cubic InSb (110) covered by orthorhombic BaAg2 (112) by ML-r²SCAN+rVV10 (remark: this method failed a lab check) => work of separation per unit area 1.19 J/m^2
orthorhombic NiGe (101) deposited on tetragonal InGaSb2 (100) [zincblende (110)] by ML-r²SCAN+rVV10 with HSE06 band edges (remark: this method failed a lab check) => electron barrier height -0.05 eV
Pb (001) deposited on rock salt-structured NaF (001) by ML-r²SCAN+rVV10 (remark: this method failed a lab check) => interface separation energy 0.22 J/m^2
Cs2Ba2NpO6 (C2/m), V(O) defect by ML-HSE06 (remark: further charges may be stable) => (+/0) defect level above the top of the valence band 3.13 eV
KSrI3 (R3c) by ML-r²SCAN => modulus of rigidity (G) 4.9 GPa
La3MgScS7(201) (Pm), from the bulk band edges by ML-HSE06 => ionization potential (IP) 5.95 eV
TaIr3 in contact with InAlAs2 (110) by ML-r²SCAN with HSE06 band edges (remark: this method failed a lab check) => electron barrier height 0.49 eV
beta-beryllium, dilute Cr impurity by ML-r²SCAN => solution energy relative to the elemental solute 0.57 eV
melt-quenched amorphous W54Nb22Ni18Mo6 (at.%) by ML-r²SCAN (remark: a learned potential made the glass) => mass density 14.43 g/cm3
Zr3Nb3Ni6Pd(01-12) (R3m) by ML-RPBE => CO adsorption energy (RPBE) -2.26 eV
Pd2LaMoO6 (P21/c) by ML-r²SCAN+U => incompressibility 152 GPa
amorphous Nb0.8Hf0.2O2.06N0.23 on top of InGaSb2 by ML-r²SCAN with hybrid band edges (remark: a learned potential made the glass; this method failed a lab check) => conduction band offset (CBO, the insulator relative to the semiconductor) 1.39 eV
Li4NiGa2 (R-3m) by ML-r²SCAN, quasi-harmonic to first order => r2SCAN-calculated average linear thermal expansivity at room temperature 29.5 ppm/K
RhBe3(20-23) (P63/mmc) by ML-r²SCAN => electron work function 4.78 eV
K6Ni2Sb2P4Pt (Fmm2), (100) surface, from the bulk band edges by ML-r²SCAN => ionization potential (IP) 2.26 eV
α-Ta (110) deposited on cubic TlBr (110) by ML-r²SCAN+rVV10 with HSE06 band edges (remark: this method failed a lab check) => electron barrier height -0.10 eV
MgSiO3 (C2/c), Mn on O's site, in the growth that favours it most by ML-r²SCAN with HSE06 band edges (remark: further charges may be stable) => formation energy for EF in the middle of the band gap 3.14 eV
Ag2CdSnSeS3 (Cm), Sr(Ag) defect by an ML model of the study of a defect (r²SCAN+rVV10, against HSE06's band edges) (remark: further charges may be stable) => mid-gap defect formation energy in the most favourable chemical-potential limit 1.15 eV
amorphous SiO2/HfO2 interface modified by an oxide layer of 75 at.% Cs and 25 at.% Mg on a cation basis by ML-r²SCAN (remark: a learned potential made the glass; this method failed a lab check; the HfO2 is largely crystalline) => threshold-voltage change (ΔVTH) -1.871 V
Li2MgZnN2 (I-42d) by ML-r²SCAN (remark: without LO-TO splitting) => highest optical phonon frequency at Γ 620 cm⁻¹
TaNb6Pd2 (C2/m) by ML-r²SCAN => plasma energy ħω_p 4.05 eV
MgCd2Se3(130) (Imm2) by ML-r²SCAN+rVV10 => surface energy σ 0.56 J/m^2
ScB2 in contact with c-BN (110) by ML-r²SCAN with HSE06 band edges (remark: this method failed a lab check) => electron barrier height 3.00 eV
P63mc ZnO(0001)B on I4/mmm Ba4As2O(001), fit 2 by ML-r²SCAN+rVV10 with HSE06 band edges => valence-band edge of the film above that of the substrate -2.35 eV
Fe5Ir7 (Cmmm) by ML-r²SCAN => plasma energy ħω_p 3.32 eV
BaMg2CaCl8 (Pmmm) by ML-r²SCAN+rVV10 => hole effective mass mh* 2.36 m₀
glassy (Al2O3)0.359(SiO2)0.438(La2O3)0.203 by an ML model of a learned potential => mass density 3.77 g/cm3
Cu2Sc3Al(131) (Cmmm) by ML-r²SCAN => surface energy σ 1.43 J/m^2
LaGd3O4Br4(104) (Amm2) by ML-r²SCAN+U => ionization potential (IP) 6.50 eV
glassy (Al2O3)0.568(SiO2)0.305(P2O5)0.093(B2O3)0.034 by ML-r²SCAN+rVV10 (remark: a learned potential made the glass) => energy of formation from the elements -3.03 eV per atom
Ca2Fe2In4O11(OH)4·2H2O (C2) by ML-r²SCAN+U (remark: without LO-TO splitting) => highest optical phonon frequency at Γ 3638 cm⁻¹
Fr6KLiTe4S8O8 (P-3m1) by ML-r²SCAN (remark: without LO-TO splitting) => highest optical phonon frequency at Γ 1011 cm⁻¹